Surrogate-model predictions

| formula | space group | system | method | remark | result |
|---|---|---|---|---|---|
| Cu2O | Pn-3m | diffusing I interstitials [-1], cuprite | ML-predicted r2SCAN | - | rate-limiting migration barrier 0.61 eV |
| germanium | - | 0 state of vacancy-assisted Sb on Ge sites (with V_Ge) | surrogate r2SCAN | - | long-range migration barrier 0.9 eV |
| alpha-SnO | - | extra, interstitial Li atom beside Ga in place of one Sn atom | surrogate HSE06 | - | binding energy (positive if they attract) (between neutral defects) 0.8 eV |
| InGaZnO4 | P2/m | Y on Zn's site next to a vacancy of Zn, an ordered alloy | estimated HSE06 | - | binding energy (positive if they attract) (between neutral defects) 2.57 eV |
| α-quartz SiO2 | - | interstitial Li atom directly beside substitutional Ge on the Si site | ML-HSE06 | shallow levels aren't counted | thermodynamic charge transition level (+1/-1) from the valence band 5.45 eV |
| diamond cubic Si | Fd-3m | Ga_Si-P_Si pair | ML-estimated HSE06 | - | binding energy evaluated at the valence band's top 0.78 eV |
| zinc-blende GaAs | - | Re_Ga substitution paired with zinc at a gallium site | ML-estimated HSE06 | shallow levels aren't counted | transition level above valence band (0/-1) 0.92 eV |
| monoclinic HfO2 | - | Sc on Hf's site next to interstitial Cr | ML-predicted HSE06 | - | binding energy (positive if they attract) (Sc_Hf(-1) + Cr_i(+1) → Sc_Hf–Cr_i(0)) 0.53 eV |
| α-quartz GeO2 | P3121 | single Sr atom replacing Ge paired with the Ge monovacancy at nearest-neighbour distance | ML-estimated HSE06 | shallow levels aren't counted | 0/-1 level, VBM-referenced 2.78 eV |
| 4H-SiC | - | interstitial Cl directly beside F at an interstitial site | estimated HSE06 | shallow levels aren't counted | thermodynamic +2/0 level above the valence band 0.63 eV |
| monoclinic Ga2O3 | - | 1NN complex of one Sb atom in place of a host Ga atom with a single Sb atom replacing Ga | surrogate HSE06 | shallow levels aren't counted | (+4/+2) level measured from the valence band maximum 2.64 eV |
| bulk 2H-WS2 | - | single Co interstitial immediately neighbouring a single H interstitial | surrogate HSE06 | - | complex binding energy, Co_i(+1) + H_i(+1) → Co_i–H_i(+2) -0.24 eV |
| θ-Al2O3 | - | Ga substituting for Al and As occupying one Al site on neighbouring sites | estimated HSE06 | - | binding energy of the +2 complex -0.07 eV |
| wurtzite GaN | P63mc | K atom at an interstitial site beside Ca replacing a Ga atom | surrogate HSE06 | - | binding energy (positive if they attract) (between neutral defects) 3.35 eV |
| bixbyite Sc2O3 | - | H_i defect adjacent to an interstitial Cl atom | surrogate HSE06 | shallow levels aren't counted | -1/-2 thermodynamic level below the CBM 1.36 eV |
| tetragonal ZrO2 | - | +1 state of diffusing Na interstitials | ML-r2SCAN | - | migration barrier 1.51 eV |
| A-La2O3 | - | Li on La's site next to interstitial F | ML-estimated HSE06 | - | neutral complex dissociation energy 0.15 eV |
| bixbyite In2O3 | - | Sr substituting for In beside substitutional S on the O sublattice | estimated HSE06 | - | fixed-charge binding energy for S_O(0) + Sr_In(-1) → S_O–Sr_In(-1) 0.02 eV |
| zinc-blende GaP | - | Sr on Ga's site next to interstitial Fe | surrogate HSE06 | - | binding energy (positive if they attract) (between neutral defects) 1.58 eV |
| C | Fd-3m | nearest-neighbour pair of the O_i defect and S substituting for C | ML-predicted HSE06 | shallow levels aren't counted | ε(0/-1) above the valence band maximum 4.59 eV |
| HfZrO4 | Pc | complex of a Na_Zr substitution and P on the Hf site, an ordered alloy | ML-predicted HSE06 | - | energy released by the reaction Na_Zr(-3) + P_Hf(-1) → Na_Zr–P_Hf(-4) 0.15 eV |
| zinc-blende ZnS | - | 1NN complex of a single Ag atom replacing Zn with Si occupying one Zn site | ML-HSE06 | - | complex binding energy with E_F at the conduction band's bottom 0.32 eV |
| β-Si3N4 | - | V_Si defect immediately neighbouring the K interstitial | estimated HSE06 | - | binding energy, neutral complex from neutral partners 6.87 eV |
| BeO | - | Ti(i)(+4), wurtzite | ML-r2SCAN | - | migration barrier 2.43 eV |